Machine-learning estimates, not calculations

Crystal; System; Functional; Remark; Thermodynamic -4/-5 level above the valence band [eV]
monoclinic HfO2; Fe_Hf-Na_Hf complex; ML-estimated HSE06; shallow levels aren't counted; 4.2